A fitted model's guesses for possibly hypothetical materials (not first-principles results).

Compound  Symmetry  Theory  Plasmonic quality factor −ε1/ε2 at 633 nm
AuSbTe3  No. 160  ML-DFT-r2SCAN  0.33
Fe2PdSn  F-43m  ML-DFT-r2SCAN  0.33
TaW5Pt2  No. 115  ML-DFT-r2SCAN  0.03
ordered Al0.5Ga0.5  No. 19  ML-DFT-r2SCAN  1.96
ZnSc4N3  P63/mmc  ML-DFT-r2SCAN  0.10
La2Rh5As2  No. 123  ML-DFT-r2SCAN  0.21
YRh3Ge2  No. 166  ML-DFT-r2SCAN  0.21
Y13Si6NSe6  No. 148  ML-DFT-r2SCAN  0.00
ZnCu4Ag8Sn3  No. 229  ML-DFT-r2SCAN  1.17
La2PtZn3Sb4  No. 115  ML-DFT-r2SCAN  0.05
La3Ag4Ga2  No. 12  ML-DFT-r2SCAN  0.58
Ru5Co  No. 65  ML-DFT-r2SCAN  0.45
Cu5Pt4Au  No. 123  ML-DFT-r2SCAN  0.56
Mg2ScAlAg2Pd2  P4mm  ML-DFT-r2SCAN  0.73
LaAu6In2  No. 71  ML-DFT-r2SCAN  0.64
CaYAg6  No. 12  ML-DFT-r2SCAN  1.00